Properties predicted by machine learning for materials that may not exist:

Zr-Mn-Ga compound ZrMnGa in #38
functional: ML-r²SCAN
ΔH_f: -0.43 eV/atom